Rough figures, taken from calculations and perturbed at random.

Property: change in electron barrier height (ΔΦ_B,n); system: P for Si in plane 5 (site 3, with 4 Si as neighbours) at a contact of amorphous Ti0.50Si0.50 on Si, wide sample 3; approximate HSE06 + spin-orbit coupling value: about -0.4 eV.
In this work, the metastable E_c − ε(-/2-) for the vacancy–vacancy complex (VO–VZr) in monoclinic zirconium(IV) oxide (P21/c, No. 14) at the approximate DFT-HSE06 level is about 3.37 eV.
Our approximate DFT-HSE06 estimate of the metastable ε(0/-) − E_v for Nb on Hf's site next to Sr on Hf's site in monoclinic HfO2 (P21/c) is 1.46 eV.
For arsenic occupying Ge or Si lattice sites at the interface of Si0.75Ge0.25 on (001)-oriented silicon (impurity sheet density 1.69×10¹⁴ cm⁻²) (remark: the alloy is an ordered stand-in), the approximate DFT-HSE06 impurity energy at the interface relative to the Si interior is about -0.07 eV.
We report the approximate HSE06 + spin-orbit coupling band offset CBM(In0.8125Ga0.1875As0.1875P0.8125) − CBM(In0.8125Ga0.1875As0.0625P0.9375) for In0.8125Ga0.1875As0.0625P0.9375/In0.8125Ga0.1875As0.1875P0.8125 on InP(001) as about -0.1 eV.
Evaluating the impurity segregation energy (interface minus bulk Al0.25Ga0.75N) for interfacial In occupying Al or Ga lattice sites in the Al0.25Ga0.75N/GaN(0001) heterostructure (impurity sheet density 2.85×10¹⁴ cm⁻²) with approximate DFT-r2SCAN gives about 0.01 eV.
System: WSSe/MoTe2 bilayer; functional: approximate r²SCAN+rVV10 with HSE06 band edges; band offset CBM(WSSe) − CBM(MoTe2): about -0.2 eV.
Note that the approximate r²SCAN+rVV10 with HSE06 band edges band offset VBM(arsenene) − VBM(PtSe2) for PtSe2/arsenene bilayer (remark: this method failed a lab check: barrier for holes) is -0.48 eV.
Result for S in place of Ge or Si at the interface of Si0.75Ge0.25 on Si(110) (1.19×10¹⁴ per cm²) (remark: the alloy is an ordered stand-in), approximate DFT-HSE06 level, impurity segregation energy (interface minus bulk Si0.75Ge0.25): about 0.0 eV.
Based on approximate DFT-r2SCAN, the ε(7+/5+) − E_v for the nitrogen–tungsten complex (NO–WIn) in InGaZnO4 (indium gallium zinc oxide) (P2/m, No. 10, long-range-ordered alloy) (remark: N_O–W_In(+7) has rearranged away from the named sites; N_O–W_In(+7) may not be converged; N_O–W_In(+5) is lower with its parts further apart; the host may rearrange around N_O–W_In(+5); N_O–W_In(+5) may not be converged) is estimated at about -1.13 eV.
Estimated impurity energy difference (Al0.25Ga0.75As bulk minus GaAs bulk) for Fe in place of Al or Ga at the interface of Al0.25Ga0.75As on GaAs(001) (1.56×10¹⁴ per cm²) (approximate DFT-HSE06): 0.0 eV.
In approximate r²SCAN+rVV10 with HSE06 band edges, the band offset CBM(GaP) − CBM(K2SiF6) associated with a GaP (110)/K2SiF6 (110) heterostructure is about -2.38 eV.
Our approximate DFT-r2SCAN estimate of the migration barrier height along [0 0 1] for interstitial bromine diffusion in α-quartz silicon(IV) oxide (q = -1) (remark: The lowest form's or the saddle's largest moves, in the smaller cell and then in HSE06, add up to over 0.8 Å, so HSE06's value is less sure) is 0.36 eV.
In approximate DFT-r2SCAN, the solute-vacancy binding energy (positive = attractive) associated with the copper–vacancy pair moving on the platinum sublattice in fcc platinum is about -0.04 eV.
In this work, the migration barrier for 3D percolation for interstitial beryllium diffusion in 3C-carborundum (q = +2) at the approximate DFT-r2SCAN level is about 3.09 eV.
For the zinc–vacancy complex (ZnGa–VGa) in InGaZnO4 (indium gallium zinc oxide) (P2/m, No. 10, long-range-ordered alloy) (remark: the host may rearrange around Zn_Ga–v_Ga(-1)), the approximate PBE0 ε(-/3-) − E_v is about 2.3 eV.
The change in the band offsets of Al0.25Ga0.75N relative to GaN obtained with approximate DFT-r2SCAN for Sb in place of N at the interface of Al0.25Ga0.75N on GaN(0001) (0.71×10¹⁴ per cm²) is about -0.1 eV.
We report the approximate r²SCAN+rVV10 ideal work of separation for Os (10-10)/RuO2 (101) as 3.19 J/m^2.
